Machine-learning estimates, not calculations

estimated r2SCAN+rVV10 predicts that Cu₂ZnGeSe₄ (001) deposited on Ca₃Ti₂O₇ (100) has a work of separation of 0.9 J/m².
estimated r2SCAN+rVV10 predicts that ThNi₂ (101̄0) deposited on RuAl (110) has a work of separation of 4.2 J/m².
estimated r2SCAN+rVV10 predicts that NdSF (001) deposited on ScAlN₂ (110) [wurtzite (10-10)] has a work of separation of 1 J/m².
estimated r2SCAN+rVV10 predicts that TaSb₂ (101̄) deposited on CrB (021) has a work of separation of 2.8 J/m².
estimated r2SCAN+rVV10 predicts that Sb₂Se₃ (100) deposited on Cu₃NbSe₄ (110) has a work of separation of 0.5 J/m².
estimated r2SCAN+rVV10 predicts that monoclinic MoO₂ (100) deposited on Au (100) has a work of separation of 1.1 J/m².
estimated r2SCAN+rVV10 gives ZrSi (010) deposited on IrSi (101) a work of separation of 2.9 J/m².
estimated r2SCAN+rVV10 gives Mg (101̄0) deposited on NbP (101) a work of separation of 2.2 J/m².
estimated r2SCAN+rVV10 gives Ti₉Se₂ (010) deposited on TiS₃ (001) (remark: this method failed a lab check: work of separation) a work of separation of 2.9 J/m².
estimated r2SCAN+rVV10 gives YSi (111) deposited on Nb₂Se (001) a work of separation of 1.4 J/m².
estimated r2SCAN+rVV10 gives PdAs₂ (110) deposited on CaZrO₃ (010) (remark: this method failed a lab check: work of separation) a work of separation of 0.7 J/m².
estimated r2SCAN+rVV10 gives Al(111) on V-ended V2AlC(0001) (211 MAX structure) (remark: this method has passed no lab check, and failed one on pairs that react) a work of separation of 4.4 J/m².
estimated r2SCAN+rVV10 predicts that Bi (0001) deposited on hexagonal C (0001) has a work of separation of 0.3 J/m².
estimated r2SCAN+rVV10 gives NbC (100) deposited on Ag₂O (100) (remark: this method failed a lab check: work of separation) a work of separation of 2.5 J/m².
estimated r2SCAN+rVV10 gives InAs (110) deposited on SrSiO₃ (111̄) a work of separation of 0.6 J/m².
estimated r2SCAN+rVV10 predicts that LiO (112̄0) deposited on MgSc₂S₄ (110) has a work of separation of 1.2 J/m².
estimated r2SCAN+rVV10 predicts that Ir₂Si (010) deposited on ZnGa₂S₄ (100) (remark: this method failed a lab check: work of separation) has a work of separation of 1.4 J/m².
estimated r2SCAN+rVV10 gives ZrGe (110) deposited on Ti₂AlC (0001) a work of separation of 3.3 J/m².
estimated r2SCAN+rVV10 gives P6/mmm YbSi2(10-11) on I4/mmm In(110) a work of separation of 1 J/m².
estimated r2SCAN+rVV10 gives Cu₂GeTe₃ (010) deposited on Mo₃Ga (100) a work of separation of 2.6 J/m².
estimated r2SCAN+rVV10 predicts that MoC (112̄0) deposited on ZrTe (101̄0) has a work of separation of 1.3 J/m².
estimated r2SCAN+rVV10 gives Fe (110) deposited on Co₂Si (100) a work of separation of 4.6 J/m².
estimated r2SCAN+rVV10 gives GdSb (100) deposited on LaTe (100) a work of separation of 1.5 J/m².
estimated r2SCAN+rVV10 gives Pm-3m MgAg(111) on Pm-3m HfIr3(100) a work of separation of 3.7 J/m².
estimated r2SCAN+rVV10 gives TaNi₃ (001) deposited on LuIr₂ (100) a work of separation of 4.1 J/m².
estimated r2SCAN+rVV10 gives Pm-3m VTc(110) on P-62m Pd2Si(11-21) a work of separation of 4 J/m².
estimated r2SCAN+rVV10 predicts that Mo₃Si (111) deposited on BaF₂ (111) (remark: this method failed a lab check: work of separation) has a work of separation of 0.8 J/m².
estimated r2SCAN+rVV10 gives NiPS₃ (001) deposited on AgScO₂ (0001) a work of separation of 1 J/m².
estimated r2SCAN+rVV10 predicts that Pd₃Te₂ (010) deposited on ScRh₃ (110) has a work of separation of 3.2 J/m².
estimated r2SCAN+rVV10 predicts that Zn (0001) deposited on Ag₃PS₄ (100) (remark: this method failed a lab check: work of separation) has a work of separation of 0.7 J/m².
estimated r2SCAN+rVV10 gives Os (0001) deposited on TbMg (100) a work of separation of 3.7 J/m².
estimated r2SCAN+rVV10 gives Im-3m Mo(100) on I41/amd Sn(101) a work of separation of 3.8 J/m².